Estimates for ideal, clean interfaces

With surrogate r2SCAN+rVV10, we obtain for cubic SrS(100) on top of β-ThCl4(001) a work per unit area to separate the interface into two free surfaces of 0.48 J/m².
With surrogate r2SCAN+rVV10, we obtain for tetragonal MnIr(101) on top of rhombohedral CaMgC2O6(10-14) (remark: this method failed a lab check: work of separation) a work per unit area to separate the interface into two free surfaces of 0.74 J/m².
Calculations on Pm-3m BaSnO3(110) on Cmcm AgCuS(110) with surrogate r2SCAN+rVV10 yield a work per unit area to separate the interface into two free surfaces of 0.78 J/m².
Calculations on hexagonal ZnO(11-20) on top of orthorhombic InGaN2(010) [wurtzite (10-10)] with surrogate r2SCAN+rVV10 yield a work per unit area to separate the interface into two free surfaces of 1.66 J/m².
With surrogate r2SCAN+rVV10, we obtain for tetragonal TeO2(100) on top of hexagonal AlN(10-10) a work per unit area to separate the interface into two free surfaces of 1.94 J/m².
Calculations on rutile IrO2(100) on top of cubic CoSi(110) with surrogate r2SCAN+rVV10 yield a work per unit area to separate the interface into two free surfaces of 3.66 J/m².
With surrogate r2SCAN+rVV10, we obtain for CsCl-type NdCd(110) on top of cubic RhSi(110) a work per unit area to separate the interface into two free surfaces of 2.69 J/m².
With surrogate r2SCAN+rVV10, we obtain for hexagonal VP(10-10) on top of orthorhombic RuB2(100) a work per unit area to separate the interface into two free surfaces of 2.73 J/m².
With surrogate r2SCAN+rVV10, we obtain for fcc Ac(111) on top of CaFe2O4-type SrY2O4(100) (remark: this method failed a lab check: work of separation) a work per unit area to separate the interface into two free surfaces of 1.22 J/m².
With surrogate r2SCAN+rVV10, we obtain for orthorhombic Nb5B6(010) on top of cubic ZrRu(100) a work per unit area to separate the interface into two free surfaces of 6.7 J/m².
Calculations on cubic TiRu(110) on top of trigonal CaZn2As2(10-11) with surrogate r2SCAN+rVV10 (remark: this method failed a lab check: work of separation) yield a work per unit area to separate the interface into two free surfaces of 1.89 J/m².
With surrogate r2SCAN+rVV10, we obtain for cubic VN(100) on top of C15 PrMg2(100) a work per unit area to separate the interface into two free surfaces of 2.01 J/m².